Machine-learning estimates, not calculations

Compound & Symmetry & System & Method & Remark & Result \\
\hline
monoclinic hafnia & P21/c & Ti_Hf-B_Hf complex & ML-predicted DFT-HSE06 & shallow levels aren't counted & (−1/−2) CTL above the VBM 3.97 eV \\
alpha-aluminum oxide & - & Sc_Al-Na_Al complex & ML-estimated DFT-HSE06 & shallow levels aren't counted & (+1/0) CTL above the VBM 0.63 eV \\
α-quartz silicon dioxide & P3221 & Fe_i-C_O complex & ML-estimated DFT-HSE06 & shallow levels aren't counted & (+2/+1) CTL above the VBM 1.28 eV \\
4H-silicon carbide & - & F_i-Ta_C complex & ML-predicted DFT-HSE06 & shallow levels aren't counted & (+2/+1) CTL above the VBM 0.62 eV \\